These calculated values have been blurred a little, so none is exact

When the Sn-Li pair (Sn$_{Ga}$–Li$_{Zn}$) in InGaZnO$_{4}$ in P2/m (compositionally ordered alloy) is calculated with approximate DFT-HSE06, the binding energy (positive if they attract) (between neutral defects) is 2.48 eV.
We ran approximate DFT-HSE06 on the Si-Mn pair (Si$_{Ga}$–Mn$_{Ga}$) in wurtzite GaN in P6$_{3}$mc and found that its transition level above valence band (+2/+1) is 0.32 eV.